Task: estimate the ML-r²SCAN on a learned potential's paths result for interstitial ruthenium (Ruᵢ) diffusion in Al₂Ru₅NiB₂ (P4/mbm) (path: the easiest).
Answer: migration barrier 0.53 eV

Q: What does ML-r²SCAN on a learned potential's paths give for migration of the vanadium vacancy in V₅Ge (Cmmm) (path: the easiest)?
A: The migration barrier is 0.71 eV.

Task: estimate the ML-HSE06 on a learned potential's paths result for migration of the carbon vacancy in C₁₀H₁₇NO (P-1) (ion charge: 2, path: the easiest).
Answer: migration barrier 1.01 eV

Q: What does ML-HSE06 on a learned potential's paths give for F migration by the interstitial mechanism in Rb2Bi2(TeO3)3F2 (Cm) (charge: -1, path: the easiest)?
A: The migration barrier is 0.40 eV.

Q: What does ML-r²SCAN on a learned potential's paths give for Mo migration by the interstitial mechanism in Cs5Mo4AsO16 (P-1) (charge: 2, path: the easiest)?
A: The migration barrier is 1.21 eV.

Q: What does ML-r²SCAN+rVV10 on a learned potential's paths give for K migration by the interstitial mechanism in K2S3 (Cmc21) (charge: 1, path: the easiest)?
A: The migration barrier is 0.22 eV.

Q: What does ML-r²SCAN on a learned potential's paths give for migration of the oxygen vacancy in Be₄Cd₆Se₃S₂O₅ (P-6c2) (ion charge: -2, path: the easiest)?
A: The migration barrier is 1.83 eV.

Task: estimate the ML-r²SCAN+rVV10 on a learned potential's paths result for interstitial selenium (Seᵢ) diffusion in RuSe₂ (R3m) (path: the easiest).
Answer: migration barrier 0.30 eV

Q: What does ML-r²SCAN on a learned potential's paths give for migration of the potassium vacancy in K₃PO₄ (Pmn2₁) (ion charge: 1, path: the easiest)?
A: The migration barrier is 0.32 eV.

Q: What does ML-r²SCAN on a learned potential's paths give for migration of the praseodymium vacancy in PrVO₃ (P2₁/c) (ion charge: 1, path: the easiest)?
A: The migration barrier is 2.94 eV.

Task: estimate the ML-HSE06 on a learned potential's paths result for In migration by the interstitial mechanism in ZnInAlSe4 (I-4) (charge: 1, path: the easiest).
Answer: migration barrier 0.96 eV

Task: estimate the ML-HSE06 on a learned potential's paths result for interstitial scandium (Scᵢ) diffusion in KSc₂InS₄ (P2/m) (ion charge: 1, path: the easiest).
Answer: migration barrier 1.33 eV

Task: estimate the ML-r²SCAN on a learned potential's paths result for N migration by the vacancy mechanism in Ac4Zr3AlN7 (Pm-3m) (path: the easiest).
Answer: migration barrier 1.93 eV

Q: What does ML-r²SCAN+rVV10 on a learned potential's paths give for interstitial aluminum (Alᵢ) diffusion in ordered Ga₀.₅Al₀.₅Sb (P-4m2) (ion charge: 3, path: the easiest)?
A: The migration barrier is 0.66 eV.

Task: estimate the ML-r²SCAN+U on a learned potential's paths result for interstitial oxygen (Oᵢ) diffusion in SrZnNiO₃ (Cmcm) (ion charge: -2, path: the easiest).
Answer: migration barrier 1.01 eV

Task: estimate the ML-r²SCAN on a learned potential's paths result for C migration by the interstitial mechanism in NiC (P-6m2) (path: the easiest).
Answer: migration barrier 0.88 eV

Q: What does ML-r²SCAN+U on a learned potential's paths give for O migration by the vacancy mechanism in CsPd(SO4)2 (P-1) (charge: -2, path: the easiest)?
A: The migration barrier is 0.79 eV.

Q: What does ML-r²SCAN on a learned potential's paths give for migration of the boron vacancy in LuB₂ (P6/mmm) (path: the easiest)?
A: The migration barrier is 2.74 eV.

Q: What does ML-HSE06 on a learned potential's paths give for Ca migration by the vacancy mechanism in Ca2SnO4 (I4/mmm) (charge: 2, path: the easiest)?
A: The migration barrier is 0.87 eV.

Task: estimate the ML-HSE06 on a learned potential's paths result for migration of the oxygen vacancy in thoreaulite (SnTa₂O₆) (ion charge: -2, path: the easiest).
Answer: migration barrier 1.07 eV

Q: What does ML-HSE06 on a learned potential's paths give for migration of the oxygen vacancy in Sr₂PdHfO₆ (P2₁/c) (ion charge: -2, path: the easiest)?
A: The migration barrier is 1.03 eV.

Task: estimate the ML-r²SCAN on a learned potential's paths result for interstitial magnesium (Mgᵢ) diffusion in Mg₃MoN₄ (Pmn2₁) (ion charge: 2, path: the easiest).
Answer: migration barrier 0.65 eV

Q: What does ML-r²SCAN+rVV10 on a learned potential's paths give for interstitial selenium (Seᵢ) diffusion in Nd₃AsSe₃ (P2₁3) (path: the easiest)?
A: The migration barrier is 0.35 eV.

Task: estimate the ML-HSE06 on a learned potential's paths result for Mn migration by the vacancy mechanism in Mn2(CO3)3 (P1) (charge: 1, path: the easiest).
Answer: migration barrier 1.49 eV